These notes report only estimates from a machine-learned model of what the named methods would give, not calculations or measurements. Some random noise has been added.

With exchange and correlation described by ML-estimated r²SCAN+rVV10, the relaxed work of separation (impurity left on the energetically preferred surface) for an interface holding an amount of H equivalent to 1/3 ML between Ag(111) and Ca-terminated CaTiO3(010) (remark: this method failed a lab check: a work of adhesion's change between two substrates) is 0.9 J/m^2.
For a film of Pd(111) on MoC(10-10) with S impurities at 7.3e14 cm⁻² at the interface (remark: this method has passed no lab check, and failed one on pairs that react), the ML-estimated r²SCAN+rVV10 work of separation (relaxed, with the impurity staying on whichever surface gives the lower energy) is about 1.5 J/m^2.
System: the Au(111)/zinc blende-structured SiC(110) boundary decorated with H at an areal density of 11.7 nm^-2 (remark: this method failed its lab check); functional: ML-estimated r²SCAN+rVV10; impurity-modified work of separation: about 0.4 J/m^2.
The ML-estimated r²SCAN+rVV10 result for the film-substrate work of separation (including relaxation, with the impurity remaining on the surface where it is more stable) of NiAl(110) on Si-terminated Ti3SiC2(0001) with 6.7e14 atoms/cm² of S trapped beneath the film (remark: this method has passed no lab check, and failed one on pairs that react) is 1.1 J/m^2.
For Bi(0001)/Sc2O3(110) with 2.9 N atoms per square nanometre between film and substrate (remark: this method failed a lab check: a work of adhesion's change between two substrates), the ML-estimated r²SCAN+rVV10 relaxed adhesion energy (work per area to split the interface, minimized over which surface keeps the impurity) is about 0.3 J/m^2.
We report the ML-estimated r2SCAN relaxed work of adhesion for the Rh(001)/SnO2(110) boundary decorated with 4.7 B atoms per square nanometre (remark: not checked against measurements) as about 1.4 J/m^2.
Modelling the Cr(110)/YOF(0001) interface after the addition of an amount of Cl equivalent to 3/4 ML (remark: this method failed a lab check: a work of adhesion's change between two substrates) with ML-estimated r²SCAN+rVV10, one finds that the relaxed separation energy per unit area is 0.28 J/m^2.
Density functional theory with ML-estimated r2SCAN puts the work of separation after relaxation for the Ag(001)/WSi2(001) junction incorporating 11.9 atoms/nm² of Cl (remark: not checked against measurements) at 0.8 J/m^2.
In the ML-estimated r2SCAN description of a film of Ni(111) on tetragonal zirconia-structured ZrO2(101) with 1.1e15 P atoms per square centimetre at the interface (remark: not checked against measurements), the relaxed adhesion energy (work per area to split the interface, minimized over which surface keeps the impurity) is about 0.5 J/m^2.
Going by ML-estimated r²SCAN+rVV10, the work of adhesion (energy per area to part the interface into relaxed surfaces, leaving the impurity where the energy is lower) for a layer of Ni(001) on a substrate of corundum-structured Al2O3(11-20) with an amount of Al equivalent to 0.75 ML sandwiched between them (remark: this method failed a lab check: a work of adhesion's change between two substrates) should be about 2.3 J/m^2.
The ML-estimated r2SCAN work of adhesion (energy per area to part the interface into relaxed surfaces, leaving the impurity where the energy is lower) for a layer of Ag(111) on a substrate of tetragonal zirconia-structured ZrO2(001) with Cr at 0.89 monolayer coverage sandwiched between them (remark: not checked against measurements) is about 1.8 J/m^2.
For Rh(001) on CaTiO3(100) with 6.1 F atoms per square nanometre between them (remark: not checked against measurements), ML-estimated r2SCAN gives the relaxed interfacial work of separation as 1.52 J/m^2.
Method: ML-estimated r²SCAN+rVV10; property: relaxed work of separation (impurity left on the energetically preferred surface); structure: a film of Ag(111) on MgAl2O4(001) with 4.6e14 atoms/cm² of B at the interface (remark: this method failed a lab check: a work of adhesion's change between two substrates); value: 0.8 J/m^2.
As for the Co(0001)/MgGa2O4(001) boundary decorated with 7.9e14 H atoms per square centimetre (remark: not checked against measurements), the impurity-modified work of separation with ML-estimated r2SCAN comes out at 0.32 J/m^2.
